Within ML-r2SCAN meta-GGA, intermetallic Ta2Rh5Pt [Pbam, orthorhombic] is found to have an energy of formation of -0.71 eV/atom.

Within ML-r2SCAN meta-GGA, YbPtSb (ytterbium platinum antimonide) [F-43m, cubic] is found to have a bulk modulus of 101 GPa.

non-crystalline (Bi2O3)0.391(Ta2O5)0.348(TeO2)0.261 was studied in ML-r²SCAN+rVV10 (remark: a learned potential made the glass), where its Young's modulus equals 60 GPa.

ZnN5Te [P4/mmm] was studied in ML-r2SCAN meta-GGA, where its predicted band gap equals 0.11 eV.

Within an ML model of a learned potential, non-crystalline Si14As32Se54 (at.%) is found to have a density of 3.73 g/cm³.

Ag2CuVO4 (silver copper vanadium oxide) [P-31c, trigonal] was studied in ML-r2SCAN meta-GGA, where its predicted band gap equals 0.68 eV.

Within ML-r²SCAN+rVV10, a TbSb3Se6(001) slab [P2_1/m, monoclinic] (from the bulk band edges) (remark: 4f levels left out) is found to have an ionization energy of 5.38 eV.

UTa3Se12S4Cl4 [R-3, rhombohedral] was studied in ML-r²SCAN+rVV10, where its mean electron mass equals 7.2 m_e.

Within ML-r²SCAN with HSE06 band edges, a NbGa3/AlSb (001) Schottky contact (remark: this method failed a lab check) is found to have an electron barrier of 0.97 eV.

The Ga_Au + Au_Ga antisite pair in intermetallic Ba2AgAu4Ga3 [P-4m2, tetragonal] (charge: 0) was studied in ML-r2SCAN meta-GGA, where its energy to exchange two nearby atoms equals 0.06 eV.

a zinc indium selenide(110) slab [I-42m, tetragonal] was studied in ML-r²SCAN+rVV10, where its ionization energy equals 6.03 eV.

Within ML-r²SCAN+rVV10, a B1 MgO (100)/tetragonal ThOS (001) stack (remark: this method failed a lab check) is found to have a work of separation of 0.39 J/m².

Within ML-r2SCAN meta-GGA, intermetallic SrCaRh2Al2 [P-3m1, trigonal] is found to have a shear modulus of 25.4 GPa.

Within ML-r2SCAN meta-GGA, the (10-14) face of NpN2 (neptunium nitride) [R-3m, rhombohedral] is found to have a surface energy of 0.97 J/m2.

InZr2Se4 (indium zirconium selenide) [P2/m, monoclinic] was studied in ML-r2SCAN meta-GGA, where its bulk modulus equals 29.3 GPa.

Within ML-r²SCAN+rVV10 with HSE06 band edges, P41212 Ti5Si4(101) on P63/mmc Al5C3N(0001) (remark: this method failed a lab check) is found to have an electron barrier of 0.64 eV.

FeHf on an amorphous Al2O3 substrate was studied in ML-r2SCAN meta-GGA (remark: a learned potential made the glass; this method failed a lab check), where its effective work function equals 3.66 eV.

CrGe4As4 [P1, triclinic] was studied in ML-r2SCAN meta-GGA, where its predicted band gap equals 0.00 eV.

A neutral N vacancy defect in ZrTi2N3 (zirconium titanium nitride) [Fddd, orthorhombic] (nitrogen chemical potential at its upper limit) was studied in ML-r2SCAN meta-GGA, where its defect formation energy equals 3.10 eV.

Within ML-r²SCAN+rVV10 with HSE06 band edges, Ni(111) on YTaO4(−111) (M′-fergusonite structure) is found to have an electron barrier of 1.94 eV.

cubic MgSe2 (110) on top of monoclinic Ag2SiS3 (001) was studied in ML-r²SCAN+rVV10 with HSE06 band edges, where its valence offset (film less substrate) equals 0.18 eV.

Within ML-r2SCAN meta-GGA, RuOF3 [P2_12_12_1, orthorhombic] is found to have a predicted band gap of 0.87 eV.

Within ML-r2SCAN meta-GGA, ThFeCoSi2 [I-4m2] is found to have a phonon-limited resistivity at 300 K of 15.3 μΩ cm.

A neutral O vacancy in Be2V3O7 [P-1] (O-rich) was studied in ML-r2SCAN meta-GGA, where its defect formation energy equals 5.58 eV.